Approximate values: calculated results with some random noise added.

In this work, the shift of the electron barrier for P for Si in plane 4 (site 1, with 1 Ge and 3 Si as neighbours) at a contact of amorphous Ti0.50(Si,Ge)0.50 on Si0.5Ge0.5, sample 4 at the approximate r2SCAN (Ansatz, unrelaxed) level is about -0.6 eV.
For the (Ga_{Si}–V_{Si}) defect complex in 4H-carborundum (remark: Ga_Si–v_Si(+1) can rearrange into a lower defect; Ga_Si–v_Si(0) can rearrange into a lower defect; Ga_Si–v_Si can rearrange into a lower defect; at or just beyond a band edge in HSE06), the transition level above valence band (+1/0) at the approximate r2SCAN level of theory is about -0.59 eV.
For the (S_{C}–Sn_{C}) defect complex in carbon (C) (Fd3̄m, no. 227) (remark: S_C–Sn_C(0) has rearranged away from the named sites; the host may rearrange around S_C–Sn_C(0); S_C–Sn_C(0) may not be converged; S_C–Sn_C(-1) has rearranged away from the named sites; the host may rearrange around S_C–Sn_C(-1); S_C–Sn_C(-1) may not be converged), the approximate HSE06 transition level above valence band (0/-1) is about 3.84 eV.
The value we adopt for the approximate r2SCAN+rVV10 with HSE06 band edges hole barrier from the lower sheet into the upper of InOCl on WSi2N4 (remark: this method failed a lab check: barrier for holes) is 3.19 eV.
In this work, the hole barrier for single-layer zirconium diselenide/niobium nitride (100) (remark: this method failed a lab check: a barrier's change between two contacts, against spectra) at the approximate r2SCAN+rVV10 with HSE06 band edges level is about 0.56 eV.
This section concerns the (V_{Si}–Hᵢ) defect complex in hafnium(IV) silicate (HfSiO₄) (I4₁/amd, no. 141) (remark: the host may rearrange around v_Si–H_i(+1); the host may rearrange around v_Si–H_i(0)), whose transition level above valence band (+1/0) in approximate PBE0 is 2.68 eV.
Property: energy relative to the main interface site (in place of Al, in the first atomic layer of Al0.5Ga0.5As); system: the B-for-Al or B-for-Ga substitution at the heterointerface of Al₀.₅Ga₀.₅As on (001)-oriented GaAs (1.56×10¹⁴ cm⁻²); approximate r2SCAN value: about 0.00 eV.
Q: What is the approximate r2SCAN+rVV10 with HSE06 band edges valence offset (film less substrate) for a silver thioarsenate (110)/AgCd₂GaS₄(110) heterostructure? A: 0.10 eV.
System: Si₀.₅Ge₀.₅ contacted by an amorphous Ti₀.₅₀(Si,Ge)0.50 film containing selenium on germanium site 2 (adjacent to 3 Ti, 2 Ge and 1 Si, sample 23); functional: approximate r2SCAN (VASP, relaxed); shift of the electron barrier: about -0.02 eV.
Turning to Zn in place of Ge or Si at the interface of Si0.5Ge0.5 on Si(111) (1.95×10¹⁴ per cm²) (remark: the alloy is an ordered stand-in), the approximate r2SCAN energy relative to the main interface site (in place of Si, in the first atomic layer of Si0.5Ge0.5) amounts to 0.1 eV.
